Surrogate-model predictions

Q: What does ML-HSE06 give for the W_In substitutional defect directly beside W substituting for In in c-In2O3?
A: The binding energy (Fermi level at mid-gap) is -2.49 eV.

Task: estimate the surrogate HSE06 result for a complex of Sb replacing a Ga atom and substitutional Sn on the Zn sublattice in InGaZnO4 in P2/m (an ordered alloy).
Answer: binding energy (positive if they attract) (Fermi level at mid-gap) -1.28 eV

Task: estimate the ML-predicted HSE06 result for the As_Ge-S_Ge complex in SiGe, ordered as zinc blende (the real alloy is random).
Answer: pair binding energy for a Fermi level at the valence band's top -0.56 eV

Task: estimate the estimated HSE06 result for the 1NN complex of a vacant Y site with substitutional Sc on the Y site in cubic Y2O3.
Answer: binding energy (positive if they attract) (between neutral defects) 0.36 eV

Task: estimate the ML-HSE06 result for an Ag_Hf substitution next to a Mg_Zr substitution in HfZrO4 in Pc (an ordered alloy).
Answer: stabilization energy of the pair in Ag_Hf(-1) + Mg_Zr(-2) → Ag_Hf–Mg_Zr(-3) 0.33 eV

Q: What does ML-HSE06 give for a complex of an interstitial Cl atom and B at a site normally held by Mo at nearest-neighbour separation in molybdenite (MoS2) in P63/mmc?
A: The binding energy (positive if they attract) (between neutral defects) is 2.21 eV.

Task: estimate the ML-predicted HSE06 result for an extra, interstitial Mn atom beside a H atom at an interstitial site in HfO2 in Pca21.
Answer: fixed-charge binding energy for H_i(+1) + Mn_i(+3) → H_i–Mn_i(+4) -0.32 eV

Task: estimate the estimated HSE06 result for the F_i defect adjacent to Mo on the Ga sublattice in β-Ga2O3.
Answer: binding energy for Mo_Ga(+1) + F_i(-1) → Mo_Ga–F_i(0) 0.76 eV

Q: What does ML-predicted HSE06 give for the B_W-Hf_W complex in bulk 2H-WSe2?
A: The E_B (neutral) is 0.73 eV.

Task: estimate the ML-HSE06 result for the Mg_Ge substitutional defect directly beside one H atom in an interstitial position in alpha-quartz GeO2 in P3121.
Answer: binding energy for all-neutral constituents 4.52 eV

Q: What does surrogate HSE06 give for the Zn-on-Al substitution next to Nb occupying one Al site in α-Al2O3?
A: The charge-conserving binding energy for Nb_Al(+2) + Zn_Al(-1) → Nb_Al–Zn_Al(+1) is 1.12 eV.

Task: estimate the surrogate HSE06 result for the nearest-neighbour pair of In at a site normally held by Ga and the Si_Ga substitutional defect in zinc-blende GaAs.
Answer: fixed-charge binding energy (q = +1) 0.02 eV

Q: What does ML-HSE06 give for the Na_Ca substitutional defect next to Ni substituting for Ca in CaF2 in Fm-3m?
A: The fixed-charge binding energy (q = -2) is -0.2 eV.

Q: What does ML-estimated HSE06 give for Mg replacing a Si atom next to substitutional Y on the Si sublattice in β-Si3N4?
A: The binding energy (positive if they attract) (between neutral defects) is 1.19 eV.

Q: What does estimated HSE06 give for Be on Mg's site next to Sc on Mg's site in rock-salt MgO?
A: The binding energy of the complex formed via Be_Mg(+1) + Sc_Mg(+1) → Be_Mg–Sc_Mg(+2) is -0.16 eV.

Q: What does surrogate HSE06 give for interstitial C next to interstitial Cu in Si-I?
A: The binding energy of the pair in charge state 0 is 1.38 eV.

Task: estimate the ML-estimated HSE06 result for the B_C-N_i pair in 4H-SiC in P63mc.
Answer: binding energy (attraction positive) for B_C(0) + N_i(+2) → B_C–N_i(+2) 3.44 eV

Task: estimate the ML-HSE06 result for the Ag_Al-H_i pair in wurtzite AlN in P63mc.
Answer: binding energy (positive if they attract) (between neutral defects) 4.42 eV

Task: estimate the ML-estimated HSE06 result for As on O's site next to N on O's site in wurtzite ZnO.
Answer: defect-pair binding energy for As_O(+1) + N_O(+2) → As_O–N_O(+3) 2.07 eV

Q: What does estimated HSE06 give for Bi on the Ge sublattice adjacent to Pt occupying one Ge site in germanium?
A: The binding energy (attraction positive) for Bi_Ge(+1) + Pt_Ge(0) → Bi_Ge–Pt_Ge(+1) is 0.22 eV.

Q: What does surrogate HSE06 give for the nearest-neighbour configuration of an interstitial N atom and Si at a site normally held by Ti in anatase TiO2 in I41/amd?
A: The equilibrium binding energy at mid-gap is 0.78 eV.

Q: What does estimated HSE06 give for the Cl_O-Ta_Cu complex in cuprite Cu2O?
A: The binding energy (attraction positive) for Cl_O(+1) + Ta_Cu(+2) → Cl_O–Ta_Cu(+3) is -1.11 eV.

Q: What does ML-estimated HSE06 give for the Ni_La substitutional defect adjacent to substitutional Zr on the La site in hexagonal La2O3 in P-3m1?
A: The reaction energy gain for Ni_La(+1) + Zr_La(+1) → Ni_La–Zr_La(+2) is 0.29 eV.

Q: What does estimated HSE06 give for Br on the As site next to a missing As atom in CuAu-type InGaAs2 (an ordered alloy)?
A: The neutral complex dissociation energy is 0.05 eV.